Values estimated by a neural network.

Formula & Symmetry & Case & Theory & Remark & Transition level above valence band (0/-1) [eV] \\
\hline
gallium mononitride & #186 & tin-on-gallium substitution & ML-r2SCAN meta-GGA & further charges may be stable & 3.3 \\
half-Heusler ZrRhSb & - & nitrogen-on-antimony substitution & ML-r2SCAN with HSE06 band edges & further charges may be stable & 0.6 \\
ordered Mg0.5Zn0.5Te & #115 & nitrogen-on-tellurium substitution & ML-r2SCAN+rVV10 with HSE06 band edges & further charges may be stable & 0.2 \\
ZnGaAsS & R3m & Te on As's site & ML-r2SCAN with HSE06 band edges & further charges may be stable & 2.0 \\
ordered BeSn0.5Ge0.5As2 & #82 & carbon-on-arsenic substitution & ML-DD-RSH-CAM & further charges may be stable & 0.0 \\
Y3CuGeS7 & #173 & magnesium-on-yttrium substitution & ML-r2SCAN with HSE06 band edges & further charges may be stable & 0.6 \\
MgGeAsP & #9 & arsenic vacancy & ML-r2SCAN with HSE06 band edges & further charges may be stable & 0.8 \\
Ba5SrO6 & #12 & potassium-on-barium substitution & ML-r2SCAN with HSE06 band edges & further charges may be stable & 0.4 \\
Ba2Sn & #62 & strontium-on-barium substitution & ML-DD-RSH-CAM & further charges may be stable & 0.6 \\
Mg2ZnTe2Se & #36 & platinum-on-magnesium substitution & ML-r2SCAN+rVV10 with HSE06 band edges & further charges may be stable & 1.5 \\
NaPr(SeO4)2 & #2 & oxygen self-interstitial & ML-HSE06 hybrid DFT & further charges may be stable; 4f levels left out & 3.1 \\
Al2O3 & Pna21 & Be on Al's site & ML-HSE06 hybrid DFT & further charges may be stable & 1.1 \\
barium difluoride & #62 & oxygen-on-fluorine substitution & ML-HSE06 hybrid DFT & further charges may be stable & 4.3 \\
InY7O12 & #15 & nitrogen-on-oxygen substitution & ML-HSE06 hybrid DFT & further charges may be stable & 2.2 \\
hafnon (hafnium(IV) silicate) & - & nitrogen-on-oxygen substitution & ML-HSE06 hybrid DFT & further charges may be stable & 2.6 \\
Zr2Pt2IrSb & #122 & antimony vacancy & ML-HSE06 hybrid DFT & further charges may be stable & 0.7 \\
CeP2S6 & #84 & cerium antisite on the sulfur site & ML-DD-RSH-CAM & further charges may be stable & 1.9 \\
S5I2O18 & #15 & iodine antisite on the oxygen site & ML-r2SCAN with HSE06 band edges & further charges may be stable & 2.8 \\
Fe2Ge2O7 & #14 & iron antisite on the germanium site & ML-r2SCAN with HSE06 band edges & further charges may be stable & 1.9 \\
C17H16N4S & #2 & nitrogen self-interstitial & ML-DD-RSH-CAM & further charges may be stable & 3.2 \\
CsK2LiH4 & Cmcm & H vacancy & ML-DD-RSH-CAM & further charges may be stable & 5.4 \\
boron arsenate & #152 & tungsten-on-oxygen substitution & ML-HSE06 hybrid DFT & further charges may be stable & 4.7 \\
Ag7TaS6 & #7 & tungsten-on-tantalum substitution & ML-r2SCAN with HSE06 band edges & further charges may be stable & 1.7 \\
RbTl2ScF6 & #14 & fluorine vacancy & ML-HSE06 hybrid DFT & further charges may be stable & 4.7 \\
titanium orthosilicate & #216 & aluminum-on-titanium substitution & ML-DD-RSH-CAM & further charges may be stable & 3.4 \\
CdSiAsP & I212121 & Al on Si's site & ML-HSE06 hybrid DFT & further charges may be stable & 0.0 \\
CaGa2GeN4 & #121 & silicon-on-nitrogen substitution & ML-r2SCAN with HSE06 band edges & further charges may be stable & 2.1 \\
chalcopyrite BeGeP2 & - & cobalt-on-germanium substitution & ML-r2SCAN with HSE06 band edges & further charges may be stable & 0.6 \\
aluminium tetraoxycarbide & #36 & manganese-on-aluminum substitution & ML-DD-RSH-CAM & further charges may be stable & 3.7 \\
FrRb2TaTe4 & I-42m & Sc on Ta's site & ML-HSE06 hybrid DFT & further charges may be stable & 0.7 \\
AgRhS2 & #166 & rhodium vacancy & ML-r2SCAN with HSE06 band edges & further charges may be stable & 0.9 \\
gallium(III) iodate & #173 & magnesium-on-gallium substitution & ML-r2SCAN with HSE06 band edges & further charges may be stable & 1.3 \\